Estimated by a model fitted to DFT

Compound; Space group; Case; Theory; Remark; Result
BN; F-43m; Hf_B-V_B pair; surrogate HSE06; shallow levels aren't counted; (+1/0) level measured from the valence band maximum 1.01 eV
Hf0.5Zr0.5O2 in hafnia's polar orthorhombic form, with Hf and Zr in alternate (001) planes; -; Na at a site normally held by Hf adjacent to F substituting for O; ML-predicted HSE06; shallow levels aren't counted; transition level above valence band (0/-2) 1.41 eV
germanium; -; Al at a site normally held by Ge adjacent to an extra Cr atom between lattice sites; estimated HSE06; shallow levels aren't counted; +1/0 ionization level above the VBM 0.41 eV
rutile SnO2; -; Sr on the Sn sublattice as a nearest neighbour of the P_Sn substitutional defect; ML-predicted HSE06; shallow levels aren't counted; transition level above valence band (+1/0) 0.73 eV
zinc-blende ZnSe; -; Lu atom occupying a Zn site beside Ge replacing a Zn atom; estimated HSE06; shallow levels aren't counted; +3/+1 charge-state transition energy above the VBM 1.02 eV
tetragonal SrTiO3; -; 1NN complex of substitutional Cl on the O site with substitutional S on the O site; ML-HSE06; shallow levels aren't counted; transition level above valence band (+7/+5) 1.03 eV
baddeleyite-type HfO2; -; Y-on-Hf substitution with a single Cr interstitial as its nearest neighbour; surrogate HSE06; shallow levels aren't counted; energy of the -2/-3 transition above the valence band top 5.67 eV
Si-I; -; As substitutional paired with a vanadium interstitial defect; ML-estimated DFT-HSE06; shallow levels aren't counted; ε(2+/1+) − Ev 0.54 eV